Neural-network predictions for real and hypothetical materials (not first-principles results).

Q: What does ML-r2SCAN meta-GGA give for Ba3Mg2Al2Zn6Pd [Cmcm]?
A: The resistivity at 300 K is 68 μΩ cm.

Q: What does ML-HSE06 hybrid DFT give for the Cr_Te defect in Ge3Te2O12 [R-3] (remark: further charges may be stable)?
A: The transition level above valence band (+1/0) is 0.87 eV.

Task: estimate the ML-r²SCAN+rVV10 with HSE06 band edges result for 1L-BiOI in contact with MoSi2(110) (remark: this method failed a lab check).
Answer: electron barrier -0.61 eV

Task: estimate the ML-r2SCAN meta-GGA result for Cs4K3Rb2As3F18 [Fm-3m].
Answer: hole mass 6.9 m_e

Task: estimate the ML-r2SCAN meta-GGA result for Ge4Pb2S9O3 [C2].
Answer: hole mass 2.58 m_e

Q: What does ML-r2SCAN meta-GGA give for CaSe [F-43m] (remark: without LO-TO splitting)?
A: The highest zone-center phonon frequency is 201 cm⁻¹.

Task: estimate the ML-r²SCAN+rVV10 result for CsTbS2 [Cc].
Answer: formation energy -2.13 eV per atom

Task: estimate the ML-r2SCAN meta-GGA result for Hf2PdZn [P4/mmm].
Answer: plasma frequency 4.39 eV

Task: estimate the ML-r²SCAN with HSE06 band edges result for the S_As defect in As2O5 [P41212] (remark: further charges may be stable).
Answer: transition level above valence band (+1/0) 3.20 eV

Q: What does ML-r2SCAN meta-GGA give for a Ni3Pt electrode on a-Al2O3 (remark: a learned potential made the glass)?
A: The unrelaxed work of separation is 1.54 J/m².

Q: What does ML-r2SCAN meta-GGA give for ZnPtF6 [R-3]?
A: The electronic permittivity is 2.97.

Task: estimate the ML-r2SCAN meta-GGA result for the Sn2BiTe9Pd6 (10-10) surface [P3m1].
Answer: work function 4.76 eV

Q: What does ML-r2SCAN meta-GGA give for Rb2PbAl2O6 [P-4m2]?
A: The mean electron effective mass is 0.55 electron masses.

Task: estimate the ML-DD-RSH-CAM with spin-orbit coupling result for K3Pa2Ta3Ag6S17 [Ama2].
Answer: estimated band gap 3.00 eV

Task: estimate the ML-r2SCAN meta-GGA result for non-crystalline Si0.72Al0.15Ge0.11Zr0.02O1.353N0.382 (remark: a learned potential made the glass).
Answer: static dielectric constant 5.73

Q: What does ML-r2SCAN meta-GGA give for the (01-11) surface of TiAl3Cu2 [P-3m1]?
A: The work function is 4.27 eV.

Q: What does ML-r²SCAN+rVV10 with HSE06 band edges give for vanadium at the Sn position in Sn2O2(SO3) [Aem2] (in the growth limit that most favours this defect) (remark: further charges may be stable)?
A: The formation energy with Fermi level in mid gap is 1.61 eV.

Task: estimate the ML-r2SCAN meta-GGA result for a ReRu electrode on a-HfSiO4 (remark: a learned potential made the glass).
Answer: unrelaxed work of separation 1.18 J/m²

Q: What does ML-r²SCAN+rVV10 give for LaCdIn2CuSnSe7 [P3] (at 300 K)?
A: The isotopically pure lattice thermal conductivity is 0.67 W/(m K).

Q: What does ML-RPBE give for the Cu4Zn4Ga (100) surface [I4/mmm]?
A: The adsorption energy of H by RPBE is 0.12 eV.

Task: estimate the ML-r2SCAN meta-GGA result for Be2B2O5 [Cmc21].
Answer: electronic permittivity 2.92

Task: estimate the ML-r2SCAN meta-GGA result for a neutral O vacancy in Ta5O11Cl2 [Amm2] (O-rich).
Answer: formation energy 5.53 eV

Task: estimate the ML-r²SCAN+rVV10 with HSE06 band edges result for Au(111) on MgAl2O4(001) (spinel structure).
Answer: electron barrier 4.01 eV

Q: What does ML-r2SCAN meta-GGA give for a-Zr72Zn28 (remark: a learned potential made the glass)?
A: The density is 6.74 g/cm³.